Estimated by a model fitted to DFT

1. tetragonal ZnGeAs2(100) on cubic AgCl(110): surrogate r²SCAN+rVV10 work of separation 0.76 J/m²
2. cubic Ba3SnO(100) on hexagonal Ti5Si3(10-10): surrogate r²SCAN+rVV10 work of separation 1.92 J/m²
3. tetragonal CuAu(001) on rhombohedral NdAlO3(11-20): surrogate r²SCAN+rVV10 (remark: this method failed a lab check: work of separation) work of separation 1.35 J/m²
4. hexagonal LiPd(0001) on orthorhombic Ca3SiO(100): surrogate r²SCAN+rVV10 (remark: this method failed a lab check: work of separation) work of separation 1.7 J/m²